Approximate values: calculated results with some random noise added.

In the case of WN(10$\bar{1}$0) grown on CaB$_{2}$O$_{4}$(001) (remark: this method failed a lab check: work of separation), the work per unit area to separate the interface into two free surfaces from approximate r2SCAN+rVV10 is about 0.79 J/m².
With exchange and correlation described by approximate r2SCAN+rVV10, the work per unit area to separate the interface into two free surfaces for FePd(001) grown on Gd$_{3}$BiO$_{3}$(100) (remark: this method failed a lab check: work of separation) is 2.38 J/m².
The entry for YPt$_{3}$(110) grown on TiSe(10$\bar{1}$0) records the approximate r2SCAN+rVV10 work per unit area to separate the interface into two free surfaces as 2.4 J/m².
The approximate r2SCAN+rVV10 data give the work per unit area to separate the interface into two free surfaces for Fm-3m Cs2SnCl6(110) on F-43m ScNiBi(110) as about 1.1 J/m².
Here the reversible work per unit area to separate the interface into two free surfaces for a film of Au(111) on rutile-structured MgF$_{2}$(110) (remark: this method failed a lab check: a work of adhesion's change between two substrates) is given by approximate r2SCAN+rVV10 as about 0.36 J/m².
Modelling RbDyS$_{2}$(10$\bar{1}$1) grown on SnO$_{2}$(100) with approximate r2SCAN+rVV10, one finds that the work per unit area to separate the interface into two free surfaces is about 0.8 J/m².
Next is Fd-3m C(111) on Pn-3m SiC2N4(111), where approximate r2SCAN+rVV10 puts the work per unit area to separate the interface into two free surfaces at about 1.85 J/m².
Applied to a film of Ag(111) on Ti-terminated 312 MAX-structured Ti$_{3}$SiC$_{2}$(0001), approximate r2SCAN+rVV10 gives the reversible work per unit area to separate the interface into two free surfaces as about 3.10 J/m².
According to approximate r2SCAN+rVV10, the work per unit area to separate the interface into two free surfaces for R-3m PdCoO2(0001) on Pm-3n W(111) equals about 6.6 J/m².
Approximate r2SCAN+rVV10 puts the work per unit area to separate the interface into two free surfaces for Li$_{2}$PdO$_{2}$(001) grown on GeS(100) at 0.4 J/m².
[approximate r2SCAN+rVV10] The work per unit area to separate the interface into two free surfaces for LaSeF(10$\bar{1}$2) grown on Bi$_{2}$Al$_{4}$O$_{9}$(100) is about 0.50 J/m².
Based on approximate r2SCAN+rVV10, the work per unit area to separate the interface into two free surfaces for Pd$_{2}$Ge(10$\bar{1}$0) grown on ZnO(10$\bar{1}$0) (remark: this method failed a lab check: work of separation) is estimated at 1.9 J/m².
